# Output of a DFT surrogate

ML-r²SCAN+rVV10 gives Sr₃OsAs₄ (space group No. 71) a C13 of 33 GPa.
ML-r²SCAN+U predicts that BaV₇O₉ (space group No. 123) has a Drude plasma energy (maximum over directions) of 1.83 eV.
ML-r²SCAN+rVV10 predicts that BaV₃Se₆ (space group No. 193) has a minimum unscreened plasma energy over polarizations of 0.41 eV.
ML-r²SCAN with HSE06 band edges predicts that a vacancy on the Au sublattice (V_{Au}) in Au₂HfTe₂Se (space group No. 12) (at the defect's most favorable μ limit) (remark: further charges may be stable) has an E_f(q = 0, EF = E_VBM) of 0.44 eV.
ML-r2SCAN meta-GGA gives Na₄Al₄S₇O (space group No. 1) a phonon contribution to the Helmholtz free energy (T = 298 K) of 8 meV/atom.
ML-r²SCAN+rVV10 predicts that Na₃MnF₇ (space group No. 128) has a maximum local magnetic moment of 2.38 Bohr magnetons.
ML-r²SCAN+rVV10 gives amorphous Si₂₇.₂Al₁₀.₈B₂O₃₃N₂₇ (remark: a learned potential made the glass) an average number of nearest neighbors per cation of 4.00.
ML-r2SCAN meta-GGA predicts that Mg6Zn6Ge (space group Immm) has an interband contribution to ε2 at 0.5 eV of 155.